Machine-learning estimates, not calculations

According to estimated DFT-HSE06, the Zn–N complex (Zn_C–N_i) in 4H-SiC has a binding energy E_b for E_F at the CBM (positive if bound) of -0.79 eV.

According to estimated DFT-HSE06, the Ca–P complex (CaSn–PSn) in tetragonal rutile SnO2 has a binding energy E_b for Ca_Sn (q = +1) + P_Sn (q = +1) ⇌ (Ca_Sn-P_Sn) (q = +2) (positive if bound) of 0.9 eV.

According to ML-DFT-HSE06, a pair made of a K interstitial and a vanadium interstitial in c-Si has a binding energy E_b for K_i (q = +1) + vanadium_i (q = 0) + e⁻ ⇌ (K_i-vanadium_i) (q = 0) (positive if bound) of 0.5 eV.

According to ML-predicted DFT-HSE06, the Y–Zn complex (YAl–ZnAl) in wurtzite AlN has a binding energy E_b for E_F at midgap (positive if bound) of 0.05 eV.

At the surrogate DFT-HSE06 level, the C–Zn complex (CO–ZnSi) in α-quartz SiO2 [P3221] shows a binding energy E_b for E_F at the VBM (positive if bound) of 6.93 eV.

According to ML-predicted DFT-HSE06, Mn interstitial migration in rock-salt MgO [Fm-3m] (+3 charge state) has a migration barrier of 0.95 eV.

At the ML-predicted DFT-HSE06 level, the K–Sb complex (KGe–SbGe) in rutile GeO2 [P42/mnm] shows a binding energy E_b for neutral pair from neutral constituents (positive if bound) of 3.45 eV.

At the ML-DFT-HSE06 level, the Sc–Y complex (ScHf–YHf) in ordered Hf0.5Zr0.5O2 [Pc] (chemically ordered alloy) shows a binding energy E_b for neutral pair from neutral constituents (positive if bound) of 0.9 eV.

At the estimated DFT-HSE06 level, the Si–Zn complex (SiO–ZnIn) in bixbyite In2O3 [Ia-3] shows a binding energy E_b for E_F at the CBM (positive if bound) of 0.93 eV.

At the surrogate DFT-HSE06 level, a pair made of Ti-site Mo and a vanadium interstitial in anatase TiO2 [I41/amd] shows a binding energy E_b for Mo_Ti (q = 0) + vanadium_i (q = 0) ⇌ (Mo_Ti-vanadium_i) (q = 0) (positive if bound) of 0.37 eV.

According to ML-estimated DFT-HSE06, B on Si's site next to Mn on Si's site in HfSiO4 [I41/amd] (remark: shallow levels aren't counted) has a (−3/−4) transition level above the valence band of 6.98 eV.

According to ML-DFT-HSE06, the P–C complex (P_N–C_i) in wurtzite GaN [P63mc] has a binding energy E_b for P_N (q = +1) + C_i (q = +2) + h⁺ ⇌ (P_N-C_i) (q = +4) (positive if bound) of 1.08 eV.

At the surrogate DFT-HSE06 level, Si on Ge's site next to interstitial Cu in diamond-cubic Ge [Fd-3m] shows a binding energy E_b for E_F at the CBM (positive if bound) of 0.04 eV.

At the ML-estimated DFT-HSE06 level, the La–Si complex (LaY–SiO) in cubic Y2O3 shows a binding energy E_b for neutral pair from neutral constituents (positive if bound) of 0.32 eV.

According to ML-estimated DFT-HSE06, the B–S complex (BSi–SO) in zircon-type ZrSiO4 (remark: shallow levels aren't counted) has a (+1/−1) transition level above the valence band of 2.46 eV.

According to estimated DFT-HSE06, the Be–vacancy complex (BeSi–VSi) in beta-Si3N4 has a binding energy E_b for Be_Si (q = -1) + V_Si (q = -1) ⇌ (Be_Si-V_Si) (q = -2) (positive if bound) of 0.62 eV.

According to surrogate DFT-HSE06, the Br–Ca complex (BrN–CaB) in h-BN [P63/mmc] has a binding energy E_b for Br_N (q = +2) + Ca_B (q = 0) ⇌ (Br_N-Ca_B) (q = +2) (positive if bound) of 1.96 eV.

According to ML-DFT-r2SCAN, Sb interstitial migration in zinc-blende ZnS [F-43m] (neutral) has a migration barrier of 0.65 eV.

At the ML-estimated DFT-r2SCAN level, vacancy-assisted diffusion of substitutional Re on Al sites in zinc-blende AlAs [F-43m] (-1 charge state) shows a migration barrier of 2.3 eV.

According to estimated DFT-r2SCAN, vacancy-assisted diffusion of substitutional Cu on C sites in diamond-cubic C [Fd-3m] (+1 charge state) has a migration barrier of 7.27 eV.

According to estimated DFT-HSE06, the P–Fe complex (P_O–Fe_i) in monoclinic HfO2 [P21/c] has a binding energy E_b for P_O (q = -1) + Fe_i (q = 0) ⇌ (P_O-Fe_i) (q = -1) (positive if bound) of 0.57 eV.

According to estimated DFT-HSE06, the K–P complex (KCd–PTe) in sphalerite-type CdTe has a binding energy E_b for E_F at the VBM (positive if bound) of 0.94 eV.

According to ML-estimated DFT-HSE06, Mo on Al's site next to Sr on Al's site in theta-Al2O3 [C2/m] has a binding energy E_b for neutral pair from neutral constituents (positive if bound) of 3.3 eV.

At the ML-estimated DFT-HSE06 level, the W–Y complex (WZr–YZr) in baddeleyite (ZrO2) shows a binding energy E_b for Fermi level at the host's own trapped hole's level (positive if bound) of 0.14 eV.